Crystal  Symmetry  Method  Electron effective mass [m_e]
cubic TaIrGe  F-43m  ML-r2SCAN  0.30
monoclinic K2Y4Cu4S9  C2/m  ML-r2SCAN  0.71
tetragonal Li14MgSi4  I-42d  ML-r2SCAN  0.38
tetragonal Ac3Ga2AsS6  I4mm  ML-r2SCAN  0.44
triclinic ordered Hf0.875Zr0.125O2  P1  ML-r2SCAN  3.1
monoclinic AlCrF3  C2/m  ML-r²SCAN+U+rVV10  2.01
MgGa2Se4  I-42m  ML-r²SCAN+rVV10  0.182
C12H18F4  Cc  ML-r²SCAN+rVV10  4.7